# Approximate values from a learned model

Ga$_{0.875}$In$_{0.125}$Sb/Mg$_{0.8125}$Zn$_{0.1875}$Te heterostructure, strained to GaSb (001) by ML-HSE06 + SOC (remark: this method failed a lab check) => electron barrier from the first layer into the second 0.9 eV
CdTe$_{0.0625}$S$_{0.9375}$/In$_{0.625}$Al$_{0.375}$As$_{0.1875}$P$_{0.8125}$ heterostructure, strained to GaAs (001) by ML-HSE06 + SOC (remark: this method failed a lab check) => electron barrier from the first layer into the second 0.9 eV
InP$_{0.875}$As$_{0.125}$/In$_{0.9375}$Al$_{0.0625}$P$_{0.625}$Sb$_{0.375}$ heterostructure, strained to InP (001) by ML-HSE06 + SOC (remark: this method failed a lab check) => electron barrier from the first layer into the second 0.1 eV
ZnSe$_{0.5625}$S$_{0.4375}$/Ge heterostructure, strained to GaSb (110) by ML-HSE06 + SOC (remark: this method failed a lab check) => electron barrier from the first layer into the second -0.4 eV
Al0.875Ga0.125As0.625P0.375/GaAs0.8125P0.1875 on GaAs(001) by ML-HSE06 + SOC (remark: this method failed a lab check) => electron barrier from the first layer into the second 0.1 eV
Ga$_{0.875}$Al$_{0.125}$N/In$_{0.3125}$Al$_{0.5625}$Ga$_{0.125}$N heterostructure, strained to In$_{0.0625}$Al$_{0.9375}$N (10−10) by ML-HSE06 + SOC (remark: this method failed a lab check) => electron barrier from the first layer into the second -0.5 eV
Ge$_{0.8125}$Si$_{0.1875}$/Ge$_{0.125}$Si$_{0.875}$ heterostructure, strained to Si$_{0.4375}$Ge$_{0.5625}$ (001) by ML-HSE06 + SOC (remark: this method failed a lab check) => electron barrier from the first layer into the second -0.6 eV
AlSb$_{0.1875}$As$_{0.8125}$/InP$_{0.6875}$As$_{0.3125}$ heterostructure, strained to GaAs (110) by ML-HSE06 + SOC (remark: this method failed a lab check) => electron barrier from the first layer into the second -0.3 eV
Si/Mg$_{0.0625}$Zn$_{0.9375}$Se heterostructure, strained to Si$_{0.4375}$Ge$_{0.5625}$ (001) by ML-HSE06 + SOC (remark: this method failed a lab check) => electron barrier from the first layer into the second 0.5 eV
In$_{0.375}$Ga$_{0.625}$As$_{0.875}$Sb$_{0.125}$/ZnTe heterostructure, strained to InP (001) by ML-HSE06 + SOC (remark: this method failed a lab check) => electron barrier from the first layer into the second 1.3 eV
Ga$_{0.25}$In$_{0.75}$P/Ga$_{0.75}$In$_{0.25}$As heterostructure, strained to InP (001) by ML-HSE06 + SOC (remark: this method failed a lab check) => electron barrier from the first layer into the second -0.3 eV
AlSb$_{0.875}$As$_{0.125}$/InP heterostructure, strained to InP (001) by ML-HSE06 + SOC (remark: this method failed a lab check) => electron barrier from the first layer into the second -0.6 eV